Properties predicted by machine learning for known or invented materials (not calculations).

TaMgCsO₄ (I4̄); ML-r2SCAN+rVV10, averaged at 300 K; mean hole effective mass mh* 6.8 m₀
Ti4ZnSi7 (P-1), Zn and Si on each other's sites, charge: 0; ML-r2SCAN meta-GGA; energy required to interchange two atoms on nearby lattice sites 0.27 eV
Sc₂ZrN (Cmmm), (100) face; ML-r2SCAN meta-GGA; vacuum work function 3.45 eV
melt-quenched amorphous Ge₀.₃₈Si₀.₁₇Te₀.₁₆Se₀.₂₉; ML-r2SCAN+D3 (remark: a learned potential made the glass); estimated band gap Eg excluding band-tail states 1.30 eV
CuScP₂ (Fmm2); ML-r2SCAN meta-GGA; estimated VBM–CBM gap 0.00 eV
HfIr₃ (110) (Pm3̄m)/CuGaSe₂ (101) (I4̄2d) interface, coincidence cell 2; ML-r2SCAN+rVV10 (remark: this method failed a lab check); work of separation 2.53 J/m2
a-SiO₂ with an InNi metal gate; ML-r2SCAN meta-GGA (remark: a learned potential made the glass; this method failed a lab check); EWF 4.08 eV
amorphous Si64Al36 oxynitride with 23% N; ML-r2SCAN with HSE06's shift (remark: a learned potential made the glass; this method failed a lab check); estimated Tauc gap 5.70 eV
melt-quenched amorphous Ge₀.₁₂Sb₀.₁₃Se₀.₇₅; an ML model of a learned potential; mass per unit volume 4.45 g cm⁻³
melt-quenched amorphous Si₀.₄₁As₀.₁Sb₀.₂Se₀.₂₉; ML-r2SCAN+D3 (remark: a learned potential made the glass); estimated band gap Eg excluding band-tail states 1.43 eV
amorphous Si36Se64; ML-r2SCAN with HSE06's shift (remark: a learned potential made the glass; this method failed a lab check); estimated Tauc gap 2.59 eV
barium iodate (C2), (111̄) face; ML-r2SCAN meta-GGA; IP 6.69 eV
weberite calcium pyroantimonate, Co(Ca); ML-r2SCAN with HSE06 band edges (remark: further charges may be stable); E(0/-1) - E_VBM 3.76 eV
SnZnRu₂Ba (Imm2); ML-r2SCAN meta-GGA; estimated VBM–CBM gap 0.00 eV
Zn₂Li₅N₃ (R3m), V(Li); ML-HSE06 hybrid DFT (remark: further charges may be stable); E(0/-1) - E_VBM 0.21 eV
AgGaSe₂ (101) (I4̄2d) contacted by LaSe (100) (Fm3̄m); ML-r2SCAN+rVV10 with HSE06 band edges (remark: this method failed a lab check); n-type barrier height 0.09 eV